Q: What does ML-r2SCAN+rVV10 give for Al3Ir5S12 (C2/c) (temperature: 300)?
A: The isotope-pure κ<sub>ph</sub> at T = 300 K, averaged over directions (BTE, r2SCAN) is 18.0 W m-1 K-1.

Q: What does ML-r2SCAN meta-GGA give for Ga<sub>2</sub>GeS (I-42d, tetragonal) (T/K = 300)?
A: The isotopically pure lattice thermal conductivity is 10.2 W m-1 K-1.

Q: What does ML-r2SCAN meta-GGA give for ordered MgSn<sub>0.5</sub>Ge<sub>0.5</sub>N<sub>2</sub> (Pmn2<sub>1</sub>, orthorhombic) (temperature: 300)?
A: The isotope-pure κ<sub>ph</sub> at T = 300 K, averaged over directions (BTE, r2SCAN) is 58 W m-1 K-1.

Task: estimate the ML-r2SCAN meta-GGA result for NbAs4O12 (C2/c) (at 300 K).
Answer: isotopically pure lattice thermal conductivity 2.99 W m-1 K-1

Task: estimate the ML-r2SCAN+rVV10 result for MgSiAsP (Cc, monoclinic) (T/K = 300).
Answer: isotopically pure lattice thermal conductivity 17.8 W m-1 K-1

Q: What does ML-r2SCAN meta-GGA give for the lithium scandium tantalum oxide LiSc<sub>2</sub>TaO<sub>6</sub> (C2/c, monoclinic) (T/K = 300)?
A: The isotopically pure lattice thermal conductivity is 3.9 W m-1 K-1.

Q: What does ML-r2SCAN meta-GGA give for Y6TeO12 (R-3) (at 300 K)?
A: The isotopically pure lattice thermal conductivity is 6.6 W m-1 K-1.

Q: What does ML-r2SCAN meta-GGA give for HgZn<sub>2</sub>Si<sub>3</sub>As<sub>6</sub> (C2, monoclinic) (T/K = 300)?
A: The isotopically pure lattice thermal conductivity is 5.5 W m-1 K-1.

Q: What does ML-r2SCAN meta-GGA give for the sodium barium gallium oxide NaBa<sub>2</sub>GaO<sub>4</sub> (Pnma, orthorhombic) (temperature: 300)?
A: The isotope-pure κ<sub>ph</sub> at T = 300 K, averaged over directions (BTE, r2SCAN) is 1.56 W m-1 K-1.

Task: estimate the ML-r2SCAN meta-GGA result for Gd<sub>6</sub>Lu<sub>18</sub>Ga<sub>7</sub>BO<sub>48</sub> (R3c, rhombohedral) (T/K = 300).
Answer: isotopically pure lattice thermal conductivity 3.7 W m-1 K-1

Q: What does ML-r2SCAN+rVV10 give for the aluminum vanadium sulfide Al<sub>2</sub>V<sub>2</sub>S<sub>5</sub> (R-3m, rhombohedral) (T/K = 300)?
A: The isotopically pure lattice thermal conductivity is 20.0 W m-1 K-1.

Q: What does ML-r2SCAN meta-GGA give for HfCS<sub>4</sub> (I4<sub>1</sub>/amd, tetragonal) (T/K = 300)?
A: The isotopically pure lattice thermal conductivity is 3.7 W m-1 K-1.